Surrogate-model predictions

When I4/mcm Mo5Si3(100) on Fm-3m Ir(111) is calculated with ML-r2SCAN+rVV10, the ideal work of separation (W_sep) is 5.02 J/m2.

We ran ML-r2SCAN+rVV10 on C2/m Zn2V2O7(021) on Pm-3m Sr3BiN(100) and found that its ideal work of separation (W_sep) is 1.21 J/m2.

We ran ML-r2SCAN+rVV10 on fcc Th(100)/orthorhombic Ti9Se2(010) and found that its ideal work of separation (W_sep) is 2.54 J/m2.

When cubic PtAl(110)/rhombohedral RbLuS2(0001) is calculated with ML-r2SCAN+rVV10 (remark: this method failed a lab check: work of separation), the ideal work of separation (W_sep) is 0.39 J/m2.

When bcc V(100)/rhombohedral Cs2O(0001) is calculated with ML-r2SCAN+rVV10 (remark: this method failed a lab check: work of separation), the ideal work of separation (W_sep) is 0.51 J/m2.

We ran ML-r2SCAN+rVV10 on fcc Th(100)/orthorhombic SrHfO3(010) (remark: this method failed a lab check: work of separation) and found that its ideal work of separation (W_sep) is 1.39 J/m2.

We ran ML-r2SCAN+rVV10 on rhombohedral RbLuS2(10-14)/cubic BaSnO3(110) and found that its ideal work of separation (W_sep) is 0.94 J/m2.

We ran ML-r2SCAN+rVV10 on cubic BaO(100)/rhombohedral BaTiO3(11-20) and found that its ideal work of separation (W_sep) is 0.61 J/m2.